Estimates only: a machine-learned model predicted what each named method would give, and no value below is a calculation or measurement. Some random noise has been added.

If ML-r2SCAN+rVV10 is used for LaAlO3(10-14) coated with Rh(111), with an amount of S equivalent to 0.45 ML at the boundary (remark: this method failed a lab check: a work of adhesion's change between two substrates), the resulting relaxed separation work is about 0.63 J m⁻².
The entry for TiAl(101) deposited over Cl at 2.8 atoms per nm² on AlF3(01-12) (remark: not checked against measurements) records the ML-DFT-r2SCAN relaxed work of adhesion as 0.3 J m⁻².
According to ML-r2SCAN+rVV10, the relaxed work of separation (cost per unit area of detaching the film, with the impurity on the more favourable face) for the V(110)/TeO2(101) stack with a sheet density of 5.8e14 Mn atoms per cm² between the layers (remark: this method failed a lab check: a work of adhesion's change between two substrates) equals about 4.3 J m⁻².
We consider WSi2(001) covered first with Zr impurities at 3.2e14 cm⁻² and then with K(110) (remark: this method has passed no lab check, and failed one on pairs that react), for which the ML-r2SCAN+rVV10 work of separation (relaxed separated slabs minus the joined interface, per unit area, with the impurity on its preferred side) is about 1.1 J m⁻².
Applied to the Ir(111)-on-VN(001) interface carrying Cl at an areal density of 8.7 nm^-2 (remark: not checked against measurements), ML-DFT-r2SCAN gives the relaxed work of adhesion as about 0.39 J m⁻².
Within ML-DFT-r2SCAN, the relaxed work of separation (cost per unit area of detaching the film, with the impurity on the more favourable face) for tetragonal zirconia-type HfO2(101) coated with Nb(110), with 13.4 atoms of Cl per square nanometre at the boundary (remark: not checked against measurements) comes to 0.2 J m⁻².
The ML-DFT-r2SCAN prediction for the film-substrate work of separation (including relaxation, with the impurity remaining on the surface where it is more stable) of an overlayer of Cr(110) on La2O3(0001) with 3.7 atoms/nm² of Cl at the buried interface (remark: not checked against measurements) is 0.68 J m⁻².
We consider the W(110)/Ta2B(101) interface with Mn at a coverage of 1/3 ML (remark: not checked against measurements), for which the ML-DFT-r2SCAN relaxed adhesion energy (work per area to split the interface, minimized over which surface keeps the impurity) is 4.7 J m⁻².
When a film of Al(111) on TaSi2(11-21) with a sheet density of 5.2e14 N atoms per cm² at the interface (remark: not checked against measurements) is treated with ML-DFT-r2SCAN, the relaxed work of separation (cost per unit area of detaching the film, with the impurity on the more favourable face) is 1.7 J m⁻².
For Rh(001)/SnO2(110) with 2.3e14 atoms/cm² of Cr between film and substrate (remark: not checked against measurements), the ML-DFT-r2SCAN relaxed film-substrate work of separation is about 1.4 J m⁻².
If you need the relaxed separation work (lower of the values for leaving the impurity on the film or on the substrate) for the Sc(0001)/bixbyite-type In2O3(110) boundary decorated with a sheet density of 4.1e14 S atoms per cm² (remark: not checked against measurements), ML-DFT-r2SCAN gives 4.9 J m⁻².
